Q: What does ML-r2SCAN+rVV10 give for bilayer WAg2Se4 (remark: this method failed a lab check)?
A: The work of separation is 0.280 J/m².

Q: What does ML-r2SCAN give for La5ScO6 (lanthanum scandium oxide) (C2/m, #12)?
A: The shear modulus is 66 GPa.

Task: estimate the ML-PBEsol+SOC result for Mg5PtAu2 (Pbam).
Answer: resistivity at 300 K 9.7 μΩ cm

Q: What does ML-r2SCAN+D4 give for MgZrS2I2 (P-3m1)?
A: The formation energy is -1.49 eV per atom.

Task: estimate the ML model of the study of a defect (r2SCAN, against HSE06's band edges) result for interstitial O in Mg2IrS4 (Pbca) (remark: further charges may be stable).
Answer: defect's formation energy in mid-gap, under the growth that favours it 2.10 eV

Task: estimate the ML-r2SCAN+U result for BiFe2Cl8 (bismuth iron chloride) (C2/m, #12).
Answer: shear modulus 5.2 GPa

Task: estimate the ML-r2SCAN result for LaCo4In intermetallic (P-6m2, #187).
Answer: estimated band gap 0.00 eV

Task: estimate the ML-r2SCAN and r2SCAN+rVV10 result for ZnGa2Te3Se (P1, #1).
Answer: static dielectric constant 11.2

Task: estimate the ML-HSE06 result for Ti2Ga2O5 (titanium gallium oxide) (P6_3/mmc, #194).
Answer: formation energy -2.28 eV per atom

Q: What does ML-r2SCAN give for V2WMg intermetallic (Fm-3m, #225)?
A: The shear modulus is 64 GPa.

Q: What does ML-r2SCAN give for amorphous SiO2/HfO2 with a dipole layer of Sr oxide (remark: a learned potential made the glass; this method failed a lab check; the HfO2 is largely crystalline)?
A: The threshold shift is -1.148 V.

Q: What does ML-r2SCAN+rVV10 give for the (101) face of WTe3 (tungsten telluride) (P2_1/m, #11)?
A: The work function is 4.66 eV.